Estimated by a model fitted to DFT

At the ML-predicted r²SCAN+rVV10 level, hexagonal NdGa2(10-11)/L12 ScRh3(100) shows a work of separation of 4.18 J/m². According to ML-predicted r²SCAN+rVV10, monoclinic TaAs2(10-1)/cubic CdSe(100) (remark: this method failed a lab check: work of separation) has a work of separation of 0.86 J/m². At the ML-predicted r²SCAN+rVV10 level, hexagonal Pd2Ge(10-10)/hcp Os(10-11) shows a work of separation of 4.19 J/m². At the ML-predicted r²SCAN+rVV10 level, Zr(0001) on PtSi(011) (MnP structure) (remark: this method has passed no lab check, and failed one on pairs that react) shows a work of separation of 4.07 J/m².